At the ML-r²SCAN+rVV10 level, Pd3GeY5 (P31m, No. 157) shows an intraband plasma frequency of 2.20 eV. According to ML-r²SCAN+rVV10, V3Si(110) [Pm-3n]/Cr(110) [Im-3m] (remark: this method failed a lab check) has a work of separation W_sep of 4.89 J m⁻². According to ML-r²SCAN with HSE06's shift, amorphous Al35Hf24Ga23Ti18 oxide (remark: a learned potential made the glass; this method failed a lab check) has a predicted Tauc gap of 4.39 eV. According to an ML model of a learned potential, glassy Ta0.38Si0.35Sr0.27O1.021N0.599 has a mass density of 5.43 g/cm^3. According to ML-DFT (r2SCAN), NaSr6Mg23 (Cmcm) has a predicted band gap of 0.00 eV. At the ML-r²SCAN with HSE06 band edges level, HfN in contact with Si(100) (remark: this method failed a lab check) shows a Schottky barrier height for electrons of 0.49 eV. At the ML model of the study of adsorption in HSE06 (starting from r²SCAN's structures) level, a (0001)-oriented surface of Mg4Co5Ru3 (P-6m2, No. 187) shows an Ead of C using HSE06 of 2.31 eV. At the ML-DFT (r2SCAN) level, Ba2B4Se13 (P21/c) shows a predicted band gap of 1.67 eV.